formula  symmetry  functional  vibrational free energy (100 K) [meV/atom]
FK2RbSe  Pna21  ML-DFT-r2SCAN  14